Estimated by a model fitted to DFT

Calculations on the B-Se pair (B_Si–Se_Ge) in zinc-blende Si0.5Ge0.5 [F-43m] (an ordered alloy) with ML-estimated HSE06 yield a binding energy (positive if they attract) (B_Si(-1) + Se_Ge(+2) → B_Si–Se_Ge(+1)) of 0.81 eV.

With ML-predicted HSE06, we obtain for the Mo-Y pair (Mo_Hf–Y_Hf) in monoclinic hafnium(IV) oxide [P2_1/c] a binding energy (positive if they attract) (between neutral defects) of 3.08 eV.

Calculations on N on O's site next to interstitial Li in rhombohedral LaAlO3 [R-3c] with ML-estimated HSE06 yield a binding energy (positive if they attract) (N_O(0) + Li_i(+1) → N_O–Li_i(+1)) of 0.17 eV.

Calculations on the B-vacancy pair (B_Si–V_Si) in alpha-quartz silicon(IV) oxide [P3_221] with estimated HSE06 yield a binding energy (positive if they attract) (B_Si(+1) + v_Si(0) → B_Si–v_Si(+1)) of 2.02 eV.

Calculations on the Ga-Mn pair (Ga_O–Mn_Zn) in wurtzite zinc monoxide with ML-estimated HSE06 yield a binding energy (positive if they attract) (Ga_O(+1) + Mn_Zn(0) → Ga_O–Mn_Zn(+1)) of 0.88 eV.

Calculations on the Zn-Zn pair (Zn_Si–Zn_Si) in 4H-carborundum with ML-predicted HSE06 yield a binding energy (positive if they attract) (Fermi level at the valence band's top) of 0.19 eV.

With ML-predicted HSE06, we obtain for N on As's site next to a vacancy of B in cubic BAs [F-43m] a binding energy (positive if they attract) (N_As(0) + v_B(-1) → N_As–v_B(-1)) of 1.11 eV.

Calculations on Ge on Ga's site next to interstitial Cr in zinc-blende GaAs [F-43m] with estimated HSE06 yield a binding energy (positive if they attract) (Fermi level at the valence band's top) of -0.43 eV.

Calculations on the La-Be pair (La_Al–Be_i) in α-aluminum(III) oxide [R-3c] with surrogate HSE06 yield a binding energy (positive if they attract) (Fermi level at the conduction band's bottom) of 0.43 eV.

Calculations on interstitial Cu next to interstitial Na in CuAu-I ordered InGaAs2 [P-4m2] (an ordered alloy) with ML-estimated HSE06 yield a binding energy (positive if they attract) (Cu_i(+1) + Na_i(+1) → Cu_i–Na_i(+2)) of -0.18 eV.

With surrogate HSE06, we obtain for the Fe-vacancy pair (Fe_Si–V_O) in hafnium(IV) silicate [I4_1/amd] a binding energy (positive if they attract) (Fe_Si(0) + v_O(+2) → Fe_Si–v_O(+2)) of 1.07 eV.

With estimated HSE06, we obtain for the Pd-Se pair (Pd_Si–Se_Si) in diamond cubic elemental silicon [Fd-3m] a binding energy (positive if they attract) (Pd_Si(0) + Se_Si(+2) → Pd_Si–Se_Si(+2)) of 1.06 eV.

Calculations on the C-vacancy pair (C_O–V_Ti) in rutile titanium(IV) oxide with estimated HSE06 yield a binding energy (positive if they attract) (between neutral defects) of 8.74 eV.

With surrogate HSE06, we obtain for the Re-Mn pair (Re_Hf–Mn_i) in ordered Hf0.5Zr0.5O2 [Pc] (an ordered alloy) a binding energy (positive if they attract) (Re_Hf(-2) + Mn_i(-1) → Re_Hf–Mn_i(-3)) of 0.9 eV.

Calculations on the C-S pair (C_W–S_Se) in 2H-tungsten(IV) selenide with estimated HSE06 yield a binding energy (positive if they attract) (C_W(-2) + S_Se(0) → C_W–S_Se(-2)) of 0.04 eV.

Calculations on the Cu-La pair (Cu_Ga–La_Ga) in hexagonal gallium mononitride with ML-predicted HSE06 yield a binding energy (positive if they attract) (between neutral defects) of 0.52 eV.